Machine-learning estimates, not calculations

With ML-estimated hybrid DFT (HSE06), we obtain for O-vacancy-assisted migration of O-site As in bixbyite scandium oxide (q=-1) a migration barrier of 3.2 eV.

Calculations on O-vacancy-assisted migration of O-site Si in tetragonal tin monoxide (q=0) with ML-predicted DFT (r2SCAN) yield a migration barrier of 1.73 eV.

Calculations on interstitial Sb (Sb_i) diffusion in rutile tin dioxide (q=-1) with ML-hybrid DFT (HSE06) yield a migration barrier of 0.69 eV.

Calculations on W-vacancy-assisted migration of W-site La in tungsten (W) with ML-DFT (r2SCAN) yield a migration barrier of 2.27 eV.